Neural-network predictions for known or invented materials (not simulated directly).

We ran ML-r2SCAN+rVV10 on tetragonal yttrium phosphate (100) covered by hexagonal lanthanum(0001), lattice match 3 (remark: this method failed a lab check) and found that its interface separation energy is 1.1 J/m2.
When a (10-14) slab of AmCrO3 [R-3c, No. 167] (from the bulk band edges) is calculated with ML-HSE06, the ionization potential is 5.6 eV.
We ran ML-r2SCAN+U and HSE06 on MnP2O7 [P21, No. 4] and found that its ε_inf is 3.7.
When monolayer MoSe2 on Cu(100) is calculated with ML-r2SCAN+rVV10 with HSE06 band edges (remark: this method failed a lab check), the n-SBH is 0.7 eV.
When non-crystalline TeTiAlOx (Te:Ti:Al = 83:9:8) is calculated with ML-r2SCAN+rVV10 (remark: a learned potential made the glass), the formation energy per atom is -1.4 eV/atom.
We ran ML-r2SCAN+U on Y6W2O15 [P-4] and found that its G is 68 GPa.
We ran ML-DD-RSH-CAM on a C dopant on an O site (C_O) in TiPb3O5 [C2, No. 5] (remark: further charges may be stable) and found that its (0/−) CTL above the VBM is 2.4 eV.
When BiInTe [P-3m1, No. 164] is calculated with ML-r2SCANh, the predicted electronic band gap is 0.3 eV.
We ran ML-GGA-PBEsol on NiLa2SrTe5 [P21/m, No. 11] and found that its G is 19 GPa.
When the Hg0.5Zn0.1875Mg0.3125Se/MgS1−xSex (x = 0.75) heterojunction grown on InP(001) is calculated with ML-HSE06+SOC (remark: this method failed a lab check), the hole barrier from Hg0.5Zn0.1875Mg0.3125Se into MgS0.25Se0.75 is 1.0 eV.
When a (1 2 -1) slab of ordered Sb2Te1.5S1.5 [P21/m, No. 11] (from the bulk band edges) is calculated with ML-r2SCAN+rVV10, the ionization potential is 5.2 eV.
When BiS5 [P-31m, No. 162] is calculated with ML-r2SCAN+rVV10, the predicted electronic band gap is 0.0 eV.